{"compound": "NbB3W2O10", "space_group": "Pna21", "method": "ML-r2SCAN", "highest longitudinal phonon frequency at gamma [cm-1]": 1363}
{"compound": "tetragonal ordered In0.8Al0.2P", "space_group": "I-4", "method": "ML-r2SCAN+rVV10", "highest longitudinal phonon frequency at gamma [cm-1]": 414}